Estimates, from a fitted model

For each compound: ML-estimated band gap energy [eV]; ML-estimated mean atomic volume [Å^3]; ML-estimated highest phonon frequency [wavenumbers]
As₀.₈₅SF₀.₁₅: 2.36 24 462
Cu₃N₀.₈O₀.₃₉₆V₀.₂: 1.53 12.1 694
Na₀.₄K₀.₆Ag₂PS₄: 2.89 22 544
ReNBr₄: 1.82 29 902
KCu₂Bi₀.₈Yb₀.₂S₃: 1.20 22 351
iridium titanium oxide (Ir₀.₂Ti₀.₈O₂): 1.56 10.6 826
terbium manganese sulfide (TbMn₂S₅): 1.21 19.2 382
Pb₀.₉₆Sr₀.₀₄Te₀.₅₅Se₀.₃₅S₀.₁: 0.37 31 72.6
Cu6PS4.25Te0.75Cl: 1.99 18.0 487
ordered Li₂Sn₀.₅Ge₀.₅Se₃: 1.94 24 398
rubidium zirconium tungsten oxide (RbZr₀.₇₂W₁.₂₈O₆): 3.67 16.0 991
GeSe1.94Te0.06: 2.10 28 316
lead tin sulfide (Pb₀.₇₁Sn₀.₂₉S): 0.79 26 166
strontium niobium oxide (SrNbO₄): 3.86 13.9 866
H₃AlN₂: 5.21 9.7 3223
KB3O5: 6.86 11.8 1573